ML-RPBE predicts that the (0001) trigonal Ni2Sn2GePb3C2 surface [P-3m1] has an adsorption energy of H by RPBE of 0.44 eV.